Machine-learning estimates, not calculations

| formula | method | remark | result |
|---|---|---|---|
| Pm-3m MgAg(100) on P42/n Nb3Si(100) | ML-estimated r2SCAN+rVV10 | - | interface separation energy 2.4 J m-2 |
| P6/mmm HfB2(10-11) on R-3m RbNdSe2(10-14) | ML-estimated r2SCAN+rVV10 | this method failed a lab check: work of separation | interface separation energy 1.2 J m-2 |
| Pnma CoB(001) on I4/mmm Ca2ZnN2(110) | ML-estimated r2SCAN+rVV10 | this method failed a lab check: work of separation | interface separation energy 2.1 J m-2 |
| BaSiO3(001) (P212121)/AlF3(0001) (R-3c) stack | ML-estimated r2SCAN+rVV10 | - | interface separation energy 0.6 J m-2 |
| SrPd5(10-10) (P6/mmm)/ScVO4(110) (I41/amd) stack | ML-estimated r2SCAN+rVV10 | this method failed a lab check: work of separation | interface separation energy 1.1 J m-2 |
| Ca(111) (Fm-3m)/LaNbO4(110) (C2/c) stack | ML-estimated r2SCAN+rVV10 | this method failed a lab check: work of separation | interface separation energy 1 J m-2 |
| Pt2Ge3(201) (Pnma)/Cu(111) (Fm-3m) stack | ML-estimated r2SCAN+rVV10 | - | interface separation energy 2.6 J m-2 |
| Sr(001) in contact with orthorhombic perovskite-type YAlO3(010) | ML-estimated r2SCAN+rVV10 | this method failed a lab check: a work of adhesion's change between two substrates | work of interfacial separation per unit area 2.4 J m-2 |
| Mg2Sn(110) (Fm-3m)/InOF(100) (Fddd) stack | ML-estimated r2SCAN+rVV10 | - | interface separation energy 2.1 J m-2 |
| Y(0001) in contact with TaN(10−10) (tungsten carbide type) | ML-estimated r2SCAN+rVV10 | this method has passed no lab check, and failed one on pairs that react | work of interfacial separation per unit area 3.2 J m-2 |
| SrIn2O4(100) (Pnma)/AgScSe2(10-10) (P-3m1) stack | ML-estimated r2SCAN+rVV10 | - | interface separation energy 1.1 J m-2 |
| Pb(111) in contact with TiSi2(010) (C49 type) | ML-estimated r2SCAN+rVV10 | this method has passed no lab check, and failed one on pairs that react | work of interfacial separation per unit area 1.3 J m-2 |